Machine-learning estimates, not calculations

When an extra Ni atom between lattice sites and a single Cu interstitial side by side in Si-I is calculated with ML-HSE06, the binding energy (positive if they attract) (Cu_i(+1) + Ni_i(0) → Cu_i–Ni_i(+1)) is 0.12 eV. We ran surrogate HSE06 on the nearest-neighbour configuration of a single Ga vacancy and W at a site normally held by Ga in β-Ga2O3 and found that its neutral complex dissociation energy is 5.87 eV. When the +2 state of Se substituting O and migrating via a O vacancy in tetragonal SrTiO3 is calculated with estimated r2SCAN, the migration barrier is 1.17 eV. We ran estimated HSE06 on tin in place of one indium atom beside phosphorus at an indium site in bixbyite In2O3 and found that its stabilization energy of the pair in P_In(+2) + Sn_In(+1) → P_In–Sn_In(+3) is -0.4 eV.